According to ML-r2SCAN+rVV10, KMg$_2$TiTa$_3$Ru$_8$Sn$_4$ [P4/mmm] has a bulk modulus of 71 GPa.
According to ML-r2SCAN+rVV10, a-W$_{16.4}$In$_{8.2}$Hf$_{3.2}$Ge$_{1.5}$O$_{70.8}$ (remark: a learned potential made the glass) has a modulus of elasticity in tension of 52 GPa.
According to ML-r2SCAN+rVV10 with HSE06 band edges, WO$_3$ (001) on top of zinc-blende BN (110) has a barrier height for holes going from the film to the substrate of -1.4 eV.
At the ML-r²SCAN level, germanium diarsenide [C2/m] shows a shear modulus G of 16 GPa.
According to ML-r2SCAN+D3, amorphous germanium-tellurium-selenium (44 at.% Ge, 38 at.% Te and 18 at.% Se) (remark: a learned potential made the glass) has a formation energy per atom of 0.0 eV/atom.
At the ML-r²SCAN level, Rb$_7$Th$_6$F$_{31}$ [R3] shows a formation energy per atom of -3.9 eV/atom.
According to ML-HSE, the (010) surface of Ba2CeMnO5 [Cmc21] (from the bulk band edges) has an ionisation energy of 4.3 eV.
According to ML-r²SCAN, Ag$_3$B$_5$O$_9$ [P-6m2] has a formation energy per atom of -1.9 eV/atom.
At the ML-r²SCAN level, K$_2$NiZn$_6$(11-21) surface [P321] shows a work function of 3.0 eV.
According to ML-r2SCAN+rVV10, CsPr$_2$Ag$_3$Te$_5$ [Cmcm] (at a temperature of 300 K) has a lattice thermal conductivity without isotope scattering of 0.7 W/m·K.
According to ML-r²SCAN, AcPt$_2$In [P6$_3$/mmc] has a plasma energy of 4.9 eV.
According to ML-r2SCAN+rVV10, gallium(III) bromide [C2/m] has an estimated VBM–CBM gap of 3.4 eV.
According to an ML model of a dielectric-dependent hybrid+SOC, β-AlIn0.25Ga0.75O3/β-Al0.5In0.25Ga1.25O3 on β-Al0.5Ga1.5O3(001) (remark: this method failed a lab check) has a barrier height for electrons going from the first layer to the second layer of -0.4 eV.
According to ML-RPBE, ScPd$_4$Cd$_3$(101) surface [I4/mmm] has an E$_{ads}$ of CO (RPBE) of -0.8 eV.
At the ML-r2SCAN with HSE06 band edges level, Nb on In's site in BaIn2O4 [P21/m] (remark: further charges may be stable) shows a transition level ε(+/0) measured from the VBM of 3.7 eV.
According to ML-r2SCAN with HSE06 band edges, Se$_{O}$ in Li$_4$UO$_5$ [I4/m] (growth conditions most conducive to defect formation) (remark: further charges may be stable) has an E$_{form}$ (E$_F$ at midgap) of 2.1 eV.
At the ML-r²SCAN level, LiBeN [P2$_1$/c] shows an ε(0) of 9.
According to ML-r²SCAN, amorphous germanium-selenium-sulfur (4 at.% Ge, 52 at.% Se and 44 at.% S) (remark: a learned potential made the glass) has a static relative permittivity of 6.2.
At the ML-r2SCAN+rVV10 with HSE06 band edges level, a Sr (0001) contact on Cs$_2$GeF$_6$ (110) (remark: this method failed a lab check) shows a φ$_{Bn}$ of 0.6 eV.
At the ML-r2SCAN with hybrid band edges level, the amorphous GaO$_{1.29}$N$_{0.14}$/4H-SiC interface (remark: a learned potential made the glass; this method failed a lab check) shows an electron barrier height of -1.1 eV.
At the ML-r²SCAN level, NiSc$_4$N$_3$(0001) surface [P6$_3$/mmc] shows a specific surface energy of 1.7 J m⁻².
According to ML-r²SCAN, AlV$_2$O$_4$(101) surface [I4$_1$/amd] has a work function of 3.3 eV.
At the ML-r2SCAN+rVV10 level, CdCePBr [R3m] shows an estimated VBM–CBM gap of 0.0 eV.
At the ML-r2SCAN with hybrid band edges level, amorphous Sc0.8Ta0.2O1.7 on 4H-SiC (remark: a learned potential made the glass; this method failed a lab check) shows an electron barrier height of 0.5 eV.
At the ML-r²SCAN level, ScH$_2$ on an InP (001) substrate shows an energy per unit interface area of -0.2 J m⁻².
According to ML-r2SCAN+rVV10, Sr$_3$As$_8$Te$_3$ [Pmn2$_1$] has a bulk modulus of 31 GPa.
According to ML-r2SCAN with HSE06 band edges, As$_{Se}$ in AgCu$_2$PSe$_4$ [I-42m] (growth conditions most conducive to defect formation) (remark: further charges may be stable) has an E$_{form}$ (E$_F$ at midgap) of 1.0 eV.
According to ML-r2SCAN+rVV10, F-43m DyNiSb(110) on P63/mmc MoTe2(0001) (remark: this method failed a lab check) has a work of separation of 0.8 J m⁻².
According to ML-r2SCAN+rVV10 with HSE06 band edges, HgCdTe$_2$ (001) [zincblende (100)] on top of ZrSiO$_4$ (110) has a barrier height for holes going from the film to the substrate of 4.4 eV.
At the ML-r2SCAN+rVV10 level, Nb2Mo2O11 [C2/m] shows a bulk modulus of 98 GPa.
At the ML-HSE level, LaCu$_2$O$_4$ [C2/c] shows a high-frequency dielectric constant ε$_∞$ of 5.9.
At the ML-r2SCAN+rVV10 level, Rb$_2$NbS$_3$ [P-1] shows a m$_h$ of 7 m0.